| formula | space group | case | theory | remark | result |
|---|---|---|---|---|---|
| Cd3BeS4(1 0 2) surface | #121 | from the bulk band edges | ML-r2SCAN+rVV10 | - | IP 6.4 eV |
| cadmium metasilicate | #148 | - | ML-hybrid DFT (HSE06) | - | electronic part of the relative permittivity (εel) 3.6 |
| barium tetraborate | #31 | - | ML-r2SCAN0 | - | electronic part of the relative permittivity (εel) 2.9 |
| TmFe4Ge6 | I-42m | - | ML-DFT (r2SCAN) | 4f levels left out | predicted band gap 0.0 eV |
| glassy S0.44Ge0.4Si0.16 | - | - | ML-hybrid DFT (HSE06) | a learned potential made the glass | predicted band gap excluding tail states 2.0 eV |
| MnIr | Pm-3m | (110) surface | ML-DFT (r2SCAN) | - | ΔE_H* (r2SCAN) -0.8 eV |
| interface of gallium antimonide with Al0.875Ga0.125Sb (substrate: GaAs0.125Sb0.875(001)) | - | - | ML-HSE06 + spin-orbit coupling | this method failed a lab check | valence band offset ΔEv (positive if lower in the second layer) 0.4 eV |
| zinc silicon diarsenide(1 1 0) surface | #122 | - | ML-r2SCAN+rVV10 | - | IP 5.4 eV |
| monolayer Bi2Se3 on Tl(0001) | - | - | ML-r2SCAN+rVV10 with HSE06 band edges | this method failed a lab check | Schottky barrier height for electrons -0.9 eV |
| C | P63/mmc | dilute O solute on C's site | ML-r2SCAN+rVV10 | - | heat of solution ΔH_sol from the pure element 3.2 eV |
| rhenium(0001)–B-terminated aluminium diboride-structured vanadium diboride (0001) interface | - | - | ML-r2SCAN+rVV10 | this method failed a lab check | ideal work of separation 5.1 J/m2 |
| glassy Si0.63Ta0.35Y0.02O2.17 | - | - | an ML model of a learned potential | - | mass density 3.9 g/cm3 |
| double-layer InOBr | - | - | ML-r2SCAN+rVV10 | this method failed a lab check | W_sep 0.21 J/m2 |
| ordered Zr0.5Ti0.5O2 | #13 | Al(Ti) defect | ML-r2SCAN with HSE06 band edges | further charges may be stable | (+/0) thermodynamic transition level above the valence band edge 0.8 eV |
| BaSr2Ti4MnN8 | #36 | - | ML-DFT (r2SCAN) | - | electron effective mass m* 1.7 m_0 |
| Mg4Ta12Fe3Sn2Mo9(1 1 2) surface | #115 | - | ML-DFT (r2SCAN) | - | surface formation energy 2.4 J/m2 |